Estimates from a network trained on simulations (not simulated directly):

With ML-r²SCAN, we obtain for PdCuTi18Se2O11 (P-3m1) (remark: without LO-TO splitting) an ω_max(Γ) of 555 cm-1.
With ML-r²SCAN, we obtain for Mg9Ge3Te3SeS8 (P1) (remark: without LO-TO splitting) an ω_max(Γ) of 350 cm-1.
Calculations on PbSn2F6 (P-1) with ML-r²SCAN (remark: without LO-TO splitting) yield an ω_max(Γ) of 440 cm-1.
With ML-r²SCAN, we obtain for GaIn3Ba2P4 (C2/m) (remark: without LO-TO splitting) an ω_max(Γ) of 306 cm-1.
With ML-r²SCAN, we obtain for AlNbRh2 (Fm-3m) (remark: without LO-TO splitting) an ω_max(Γ) of 262 cm-1.
Calculations on HgZn4Te5 (I-4) with ML-r²SCAN (remark: without LO-TO splitting) yield an ω_max(Γ) of 185 cm-1.
With ML-r²SCAN+rVV10, we obtain for Ga2HgTeSe3 (P1) (remark: without LO-TO splitting) an ω_max(Γ) of 251 cm-1.
Calculations on ZnFe2Si (P-3m1) with ML-r²SCAN (remark: without LO-TO splitting) yield an ω_max(Γ) of 362 cm-1.
With ML-r²SCAN+U, we obtain for Ag2GaAlO4 (P-3m1) (remark: without LO-TO splitting) an ω_max(Γ) of 744 cm-1.
Calculations on SnRb4Cs4O6 (P63cm) with ML-r²SCAN (remark: without LO-TO splitting) yield an ω_max(Γ) of 549 cm-1.
With ML-r²SCAN+rVV10, we obtain for MgP2O6 (C2/m) (remark: without LO-TO splitting) an ω_max(Γ) of 1255 cm-1.
With ML-r²SCAN+rVV10, we obtain for Al5Tl3As8 (P-4) (remark: without LO-TO splitting) an ω_max(Γ) of 374 cm-1.
With ML-r²SCAN, we obtain for TePd (Cmcm) (remark: without LO-TO splitting) an ω_max(Γ) of 167 cm-1.
With ML-r²SCAN, we obtain for LiLaOTe4H (P-1) (remark: without LO-TO splitting) an ω_max(Γ) of 2426 cm-1.
With ML-r²SCAN+U, we obtain for Co4SrO8 (C2/m) (remark: without LO-TO splitting) an ω_max(Γ) of 646 cm-1.
With ML-r²SCAN, we obtain for Pr(SO4)F (P21/c) (remark: without LO-TO splitting) an ω_max(Γ) of 1230 cm-1.